Estimated by a model fitted to DFT

According to surrogate r2SCAN+rVV10, rhombohedral RbNdSe2 (10-14) on top of pyrite-type RuTe2 (100) has a work of separation of 0.4 J/m².